formula	symmetry	system	theory	remark	result
BeO(11-20)/tetragonal HfO2(001) interface	-	-	ML-r2SCAN+rVV10	this method failed a lab check	work of separation per unit area 1.81 J/m2
MgSiTeO6	P312, #149	oxygen monovacancy (V_O)	ML-HSE06	further charges may be stable	(0/−) charge transition level above the VBM 4.60 eV
amorphous Si58Ta35La7 oxynitride with 19% N	-	-	an ML model of a learned potential	-	mass density (ρ) 4.58 g/cm³
CrNiRu	P21/m, #11	-	ML-r2SCAN	-	rigidity modulus 106 GPa
YGe	C2/m, #12	(20-1) slab	ML-r2SCAN	-	specific surface energy 0.94 J/m2
CaY2TiO6	Cmcm, #63	-	ML-r2SCAN	-	high-frequency relative permittivity 3.97
Se-As-Ge glass (12 at.% As and 3 at.% Ge, balance Se)	-	-	ML-r2SCAN+D3	a learned potential made the glass	form. energy 0.04 eV per atom
Ge-S-Te glass (39 at.% S and 4 at.% Te, balance Ge)	-	-	ML-r2SCAN+rVV10	a learned potential made the glass	E-modulus 42.2 GPa
K0.5Ag0.5Nb0.5Sb0.5O3/SrSnO3 on Sr0.5Ca0.5SnO3(001)	-	-	an ML model of a dielectric-dependent hybrid+SOC	this method failed a lab check	VBO (first layer − the second layer) 0.65 eV
SrPtO3	Cmcm, #63	-	ML-GW (G0W0 from r2SCAN)	-	predicted energy band gap 2.70 eV
Bi4Ti3S12	I-43d, #220	at 300 K	ML-r2SCAN	-	isotopically pure lattice thermal conductivity 0.66 W/m-K
Ba2PuNbO6	C2/m, #12	hydrogen interstitial defect (H_i)	ML-r2SCAN with HSE06 band edges	further charges may be stable	(+/0) charge transition level above the VBM 1.61 eV
Ba3CuNi4Pt2O12	Cm, #8	-	ML-HSE06	-	high-frequency relative permittivity 4.61
GaN(0001) covered by TiIr	-	-	ML-r2SCAN	-	specific interfacial energy 0.30 J/m2
VGe5PO10	Pnna, #52	-	ML-r2SCAN	-	bulk modulus B 30.4 GPa
Sc3LaO6	P21/m, #11	(100) slab	ML-r2SCAN+rVV10	-	ionization potential 5.71 eV